formula & space group & case & method & remark & acceptor level (0/-) above Ev [eV] \\
\hline
Zn2TeSe & No. 122 & Rb on the Zn site (RbZn) & ML-DD-RSH-CAM & further charges may be stable & 0.6 \\